Predictions of a model fitted to DFT for possibly hypothetical materials:

Ti(10-11)/HfS<sub>2</sub> monolayer junction; ML-r²SCAN+rVV10 with HSE06 band edges (remark: this method failed a lab check); Schottky barrier height for electrons 0.54 eV
graphite/MoSi<sub>2</sub>N<sub>4</sub> monolayer junction; ML-r²SCAN+rVV10 with HSE06 band edges (remark: this method failed a lab check); Schottky barrier height for electrons 0.98 eV
Sn(100)/MoSi<sub>2</sub>N<sub>4</sub> monolayer junction; ML-r²SCAN+rVV10 with HSE06 band edges (remark: this method failed a lab check); Schottky barrier height for electrons 0.44 eV
monolayer SnSe on Pt(111); ML-r²SCAN+rVV10 with HSE06 band edges (remark: this method failed a lab check); Schottky barrier height for electrons 0.87 eV
Pt(100)/arsenene monolayer junction; ML-r²SCAN+rVV10 with HSE06 band edges (remark: this method failed a lab check); Schottky barrier height for electrons 0.92 eV
Pb(100)/GaTe monolayer junction; ML-r²SCAN+rVV10 with HSE06 band edges (remark: this method failed a lab check); Schottky barrier height for electrons 0.49 eV
monolayer ZrS2 on TiN(100); ML-r²SCAN+rVV10 with HSE06 band edges (remark: this method failed a lab check); Schottky barrier height for electrons 0.28 eV
monolayer α-In2Se3 (tetrahedral In down) on Cd(0001); ML-r²SCAN+rVV10 with HSE06 band edges (remark: this method failed a lab check); Schottky barrier height for electrons 0.08 eV
VTe<sub>2</sub>/WSe<sub>2</sub> monolayer junction; ML-r²SCAN+rVV10 with HSE06 band edges (remark: this method failed a lab check); Schottky barrier height for electrons 1.30 eV
TaC(100)/arsenene monolayer junction; ML-r²SCAN+rVV10 with HSE06 band edges (remark: this method failed a lab check); Schottky barrier height for electrons 0.29 eV
Mo(110)/α-In<sub>2</sub>Se<sub>3</sub> monolayer (octahedral In down) junction; ML-r²SCAN+rVV10 with HSE06 band edges (remark: this method failed a lab check); Schottky barrier height for electrons 0.19 eV
Ag(100)/Sb<sub>2</sub>Te<sub>3</sub> monolayer junction; ML-r²SCAN+rVV10 with HSE06 band edges (remark: this method failed a lab check); Schottky barrier height for electrons -0.30 eV
NiSi<sub>2</sub>(110)/PdS<sub>2</sub> monolayer junction; ML-r²SCAN+rVV10 with HSE06 band edges (remark: this method failed a lab check); Schottky barrier height for electrons 0.68 eV
monolayer phosphorene on Mo(111); ML-r²SCAN+rVV10 with HSE06 band edges (remark: this method failed a lab check); Schottky barrier height for electrons 0.85 eV
Os(10-10)/ZrNCl monolayer junction; ML-r²SCAN+rVV10 with HSE06 band edges (remark: this method failed a lab check); Schottky barrier height for electrons 0.21 eV
TiC(100)/GaSe monolayer junction; ML-r²SCAN+rVV10 with HSE06 band edges (remark: this method failed a lab check); Schottky barrier height for electrons 1.04 eV